All values below are estimates from a machine-learned model of what the named method would give, not calculations or measurements. Some random noise has been added.

Result for a layer of lead(001) on a substrate of C40-structured tantalum disilicide (10$\bar{1}$1) with 12.6 atoms/nm² of N sandwiched between them (remark: not checked against measurements), surrogate r2SCAN level, relaxed separation work (lower of the values for leaving the impurity on the film or on the substrate): about 0.19 J/m².
Within surrogate r2SCAN+rVV10, the interfacial work of separation (both surfaces relaxed, impurity retained by the one that binds it more strongly) for the CuPd(110)/β-YF3-structured yttrium fluoride (001) boundary decorated with H at 0.57 monolayer coverage (remark: this method failed a lab check: a work of adhesion's change between two substrates) comes to 0.5 J/m².
The relaxed interfacial work of separation for titanium nitride (001) bonded to Ti-ended aluminium diboride-structured titanium diboride (0001) with 9.5 atoms/nm² of O in between (remark: not checked against measurements), according to surrogate r2SCAN, is 1.2 J/m².
Surrogate r2SCAN+rVV10 predicts the work of adhesion (energy per area to part the interface into relaxed surfaces, leaving the impurity where the energy is lower) for the titanium aluminide (101)/Hf-ended orthorhombic perovskite-structured strontium hafnate (101) interface with 6.0e14 atoms/cm² of S (remark: this method failed a lab check: a work of adhesion's change between two substrates) to be about 0.9 J/m².
For a layer of nickel(111) on a substrate of monoclinic tungsten trioxide-structured tungsten trioxide (010) with B at a coverage of 0.10 ML sandwiched between them (remark: not checked against measurements), the relaxed separation work (lower of the values for leaving the impurity on the film or on the substrate) expected from surrogate r2SCAN is 0.8 J/m².
System: chromium(110) on CrB-structured niobium monoboride (111) with B at a dose of 3.2e14 cm^-2 between them (remark: not checked against measurements); functional: surrogate r2SCAN; relaxed work of adhesion: 5.2 J/m².
The surrogate r2SCAN+rVV10 relaxed work of separation (cost per unit area of detaching the film, with the impurity on the more favourable face) for the lead(001)/N-ended antiperovskite-structured Ti$_3$AlN(001) interface after the addition of 1.2e15 atoms/cm² of O (remark: this method has passed no lab check, and failed one on pairs that react) is about 0.6 J/m².
The surrogate r2SCAN data give the relaxed separation energy per unit area for the interface between gold(001) and FeB-structured titanium monosilicide (110) containing Al at an areal density of 6.3 nm^-2 (remark: not checked against measurements) as about 1.8 J/m².
Estimated relaxed work of adhesion for a film of chromium(110) on sinoite-structured disilicon dinitride oxide (110) with 1.3e15 atoms/cm² of O at the interface (remark: this method failed its lab check) (surrogate r2SCAN+rVV10): 1.5 J/m².
